# Neural-network predictions for known or invented materials

ML-DFT-r2SCAN predicts that triclinic Br₂CF₆ in P1̄ has a SOC-corrected cohesive energy of 3.1 eV/atom.